Machine-learning estimates, not calculations

ZrS(001)/Cr(100) interface by surrogate r²SCAN+rVV10 → W_sep 1.49 J/m2
P42/m PdS(001) on P4/nmm LaSF(001) by surrogate r²SCAN+rVV10 → W_sep 0.75 J/m2
ZrC(100)/Nb4N5(001) interface by surrogate r²SCAN+rVV10 → W_sep 2.32 J/m2
Hf3Te2(001)/Ca2Sn(001) interface by surrogate r²SCAN+rVV10 (remark: this method failed a lab check: work of separation) → W_sep 0.63 J/m2
Pd4S(110)/LiO(11-20) interface by surrogate r²SCAN+rVV10 (remark: this method failed a lab check: work of separation) → W_sep 1.76 J/m2
Ir(111) on Zr-ended ZrB2(0001) (aluminium diboride structure) by surrogate r²SCAN+rVV10 (remark: this method has passed no lab check, and failed one on pairs that react) → W_sep 5.92 J/m2
TiN(001) on a BaWO4(101) substrate by surrogate r²SCAN+rVV10 (remark: this method failed a lab check: a work of adhesion's change between two substrates) → W_sep 0.66 J/m2
Pm-3m TmTl(111) on Pm-3m Ti3AlN(111) by surrogate r²SCAN+rVV10 → W_sep 2.69 J/m2
rhombohedral InSe(0001)/K2PtS2(001) interface by surrogate r²SCAN+rVV10 → W_sep 0.27 J/m2
CrN(100)/YCuO2(11-22) interface by surrogate r²SCAN+rVV10 → W_sep 1.92 J/m2
GdSb(100)/Pd13Te3(100) interface by surrogate r²SCAN+rVV10 → W_sep 2.53 J/m2
β-W(110)/ScB12(110) interface by surrogate r²SCAN+rVV10 → W_sep 5.63 J/m2
Pd2B(010)/NdMg2(110) interface by surrogate r²SCAN+rVV10 → W_sep 2.94 J/m2
P6/mmm ScB2(11-20) on Fm-3m Cu(100) by surrogate r²SCAN+rVV10 → W_sep 3.45 J/m2
bcc W(110)/AgScSe2(0001) interface by surrogate r²SCAN+rVV10 (remark: this method failed a lab check: work of separation) → W_sep 1.5 J/m2
PtCoO2(0001)/B13C2(0001) interface by surrogate r²SCAN+rVV10 → W_sep 6.34 J/m2
NbRu(101)/NaI(110) interface by surrogate r²SCAN+rVV10 (remark: this method failed a lab check: work of separation) → W_sep 0.96 J/m2
LaSn3(110)/RhSi(110) interface by surrogate r²SCAN+rVV10 → W_sep 2.18 J/m2
Fm-3m Rh2P(100) on P-3m1 Pr2O2Se(01-11) by surrogate r²SCAN+rVV10 (remark: this method failed a lab check: work of separation) → W_sep 1.96 J/m2
Ni3Sn4(001)/CaAg(010) interface by surrogate r²SCAN+rVV10 → W_sep 1.61 J/m2
CuScO2(10-10)/Ga2AsP(100) [zincblende (110)] interface by surrogate r²SCAN+rVV10 → W_sep 0.53 J/m2
Ca2Ta2O7(100)/tetragonal ZrO2(001) interface by surrogate r²SCAN+rVV10 → W_sep 1.57 J/m2
Cmcm ZrGe2(010) on Pmmn Cu3Al(021) by surrogate r²SCAN+rVV10 → W_sep 2.64 J/m2
Ag(110)/bcc W(100) interface by surrogate r²SCAN+rVV10 → W_sep 3.13 J/m2
YPO4(100)/rhombohedral InSe(0001) interface by surrogate r²SCAN+rVV10 → W_sep 0.29 J/m2
K2Pt(110)/AlGaN2(100) [wurtzite (11-20)] interface by surrogate r²SCAN+rVV10 → W_sep 0.95 J/m2
LiBr(110)/LaYO3(001) interface by surrogate r²SCAN+rVV10 → W_sep 0.79 J/m2
Pm-3m HfRu(110) on Fm-3m Cu(111) by surrogate r²SCAN+rVV10 → W_sep 3.84 J/m2
Pd3S(001)/Pb(100) interface by surrogate r²SCAN+rVV10 → W_sep 2.33 J/m2
Nb(110)/InGaAs2(100) [zincblende (110)] interface by surrogate r²SCAN+rVV10 (remark: this method failed a lab check: work of separation) → W_sep 2.59 J/m2
ZrGe(001)/AlInP2(112) [zincblende (110)] interface by surrogate r²SCAN+rVV10 (remark: this method failed a lab check: work of separation) → W_sep 1.32 J/m2
Pm-3m TiRu(100) on Pm-3n V3Ge(100) by surrogate r²SCAN+rVV10 → W_sep 4.92 J/m2